Calculated results with some random noise added

We ran approximate HSE06 on Al on Ga's site next to interstitial Li in wurtzite GaN and found that its binding energy for E_F pinned at the conduction band's bottom is 0.17 eV. We ran approximate HSE06 on the 1NN complex of F at a site normally held by O with a vacancy on the O sublattice in baddeleyite-type HfO2 and found that its binding energy (positive if they attract) (F_O(0) + v_O(-1) → F_O–v_O(-1)) is 0.5 eV. When one Be atom in place of a host Si atom directly beside substitutional Cl on the C site in 4H-SiC (space group P63mc) is calculated with approximate HSE06, the fixed-charge binding energy for Be_Si(-2) + Cl_C(+3) → Be_Si–Cl_C(+1) is 4.7 eV. We ran approximate HSE06 on the H interstitial and Ge occupying one La site on neighbouring sites in hexagonal La2O3 (space group P-3m1) (remark: some electrons of Ge_La–H_i(-3) may be the host's own; the host may rearrange around Ge_La–H_i(-3)) and found that its stabilization energy of the pair in Ge_La(-2) + H_i(-1) → Ge_La–H_i(-3) is -0.17 eV. When the nearest-neighbour configuration of the C_O substitutional defect and one W atom in place of a host In atom in bixbyite In2O3 is calculated with approximate HSE06 (remark: a level of C_O–W_In may be missing), the binding energy of the neutral pair is 3.02 eV. When a vacant Si site next to a H_i interstitial in sinoite (Si2N2O) is calculated with approximate HSE06 (remark: v_Si–H_i(-3) may not be converged; the host may rearrange around v_Si(-2); v_Si can rearrange into a lower defect), the fixed-charge binding energy (q = -3) is 4.65 eV. We ran approximate HSE06 on arsenic replacing a silicon atom paired with interstitial chlorine in diamond cubic Si (space group Fd-3m) and found that its binding energy, neutral complex from neutral partners is 0.56 eV. When a single Be atom replacing Ga and Ti at a site normally held by Ga side by side in β-Ga2O3 is calculated with approximate HSE06, the Fermi-level-dependent binding energy at mid-gap is 0.62 eV. We ran approximate HSE06 on an O vacancy beside Mg substituting for Hf in HfZrO4 (space group Pc) (an ordered alloy) and found that its binding energy (positive if they attract) (Mg_Hf(-2) + v_O(+2) → Mg_Hf–v_O(0)) is 1.36 eV. When the O monovacancy in the first coordination shell of Al occupying one Zr site in monoclinic ZrO2 is calculated with approximate HSE06, the binding energy for E_F pinned at the conduction band's bottom is -0.09 eV. When the Mg_B-V_B complex in c-BN is calculated with approximate HSE06 (remark: Mg_B–v_B can rearrange into a lower defect), the pair binding energy at total charge -3 is 0.04 eV. We ran approximate HSE06 on Al on Mg's site next to Al on Mg's site in B1 MgO and found that its binding energy with pair and constituents neutral is -0.25 eV. When Cl on Te's site next to N on Te's site in zinc-blende ZnTe is calculated with approximate HSE06, the binding energy of the pair in charge state 0 is 0.62 eV. We ran approximate HSE06 on a nearest-neighbor pair of an oxygen atom at an interstitial site and arsenic on the silicon site in alpha-quartz SiO2 (space group P3221) and found that its fixed-charge binding energy for As_Si(+1) + O_i(-1) → As_Si–O_i(0) is 1.8 eV. When N on O's site next to Zn on Ga's site in crystalline InGaZnO4, with Ga and Zn ordered in rows is calculated with approximate HSE06 (remark: the host may rearrange around N_O–Zn_Ga(+4); N_O–Zn_Ga(+4) may not be converged; N_O(+4) may not be converged), the pair binding energy at total charge +4 is 1.62 eV. We ran approximate HSE06 on the C_O-Ca_Al complex in α-Al2O3 (remark: the host may rearrange around C_O–Ca_Al(+2)) and found that its fixed-charge binding energy (q = +2) is 2.7 eV. When a vacancy on the N sublattice in the first coordination shell of Si substituting for Al in wurtzite AlN is calculated with approximate HSE06 (remark: Si_Al–v_N(+4) may not be converged), the complex binding energy with E_F at the valence band's top is -1.8 eV. We ran approximate HSE06 on the first-neighbour pair formed by C occupying one As site and an empty Ga lattice site in zinc-blende GaAs (remark: C_As–v_Ga can rearrange into a lower defect; v_Ga can rearrange into a lower defect) and found that its pair binding energy (C_As(-1) + v_Ga(0) → C_As–v_Ga(-1)) is 0.5 eV. We ran approximate HSE06 on the H_i-H_i complex in rutile TiO2 (remark: sensitive to the host's soft mode) and found that its equilibrium binding energy at mid-gap is -0.19 eV. We ran approximate HSE06 on one S atom in place of a host Ge atom immediately neighbouring P on the Ge sublattice in germanium and found that its binding energy with the Fermi level at the conduction band's bottom is 1.3 eV. We ran approximate HSE06 on a single Sr atom replacing La as a nearest neighbour of Hf on the Al sublattice in rhombohedral LaAlO3 (space group R-3c) and found that its charge-conserving binding energy for Hf_Al(+1) + Sr_La(-1) → Hf_Al–Sr_La(0) is 0.39 eV. We ran approximate HSE06 on a Ti atom occupying a Si site beside B substituting for Si in β-Si3N4 and found that its binding energy for all-neutral constituents is 0.39 eV.